ML-DFT (r2SCAN) predicts that KHS2O7 (P-1) has an elastic stiffness C13 of 10 GPa.